Surrogate-model predictions

CuSbS2 (001) grown on SrO (100) was studied in ML-estimated r²SCAN+rVV10, where its work of separation W_sep equals 0.67 J/m².
Within ML-estimated r²SCAN+rVV10, Au (100) grown on Ti (10-11) is found to have a work of separation W_sep of 4.26 J/m².
Within ML-estimated r²SCAN+rVV10, PtGe2 (010) grown on WO3 (001) (remark: this method failed a lab check: work of separation) is found to have a work of separation W_sep of 0.62 J/m².
CoGa3 (001) grown on PbF4 (001) was studied in ML-estimated r²SCAN+rVV10 (remark: this method failed a lab check: work of separation), where its work of separation W_sep equals 5.97 J/m².